# Surrogate-model predictions (not calculations)

ML-r2SCAN predicts that TiCrP (space group P-62m, No. 189) has a Poisson's ratio ν of 0.242.
ML-r2SCAN predicts that Ni8Zn (space group I4/mmm, No. 139) has a Poisson's ratio ν of 0.299.
ML-r2SCAN+rVV10 predicts that CdRbCl4 (space group P-1, No. 2) has a Poisson's ratio ν of 0.319.
ML-r2SCAN gives Ba3Nb18Al5Co7Os3 (space group R-3m) a Poisson's ratio ν of 0.299.
ML-r2SCAN+rVV10 predicts that C10H14ClMnN5O5 (space group P-1, No. 2) has a Poisson's ratio ν of 0.326.
ML-r2SCAN predicts that CePdBi2 (space group R3m) has a Poisson's ratio ν of 0.329.
ML-r2SCAN+rVV10 predicts that Ba4SbAsO (space group Cmcm) has a Poisson's ratio ν of 0.262.
ML-r2SCAN predicts that BaPt2As (space group P6222, No. 180) has a Poisson's ratio ν of 0.398.